# Properties predicted by machine learning for possibly hypothetical materials (not first-principles results)

[ML-r²SCAN] Ca3Pm3TmMg (Cmcm): mean sound speed = 2.07 km s⁻¹
[ML-r²SCAN with HSE06's shift] melt-quenched amorphous Si29.8La5.2Al1.8O49.3N13.9 (remark: a learned potential made the glass; this method failed a lab check): index of refraction (n) for 633 nm light = 1.699
[ML-r²SCAN] Sr2LaRh3O7 (Pmmm): cohesive energy (E_coh) = 5.44 eV/atom
[ML-r²SCAN+rVV10] Bi2AsSe (R-3m): ε″ (interband, 1.5 eV) = 36.5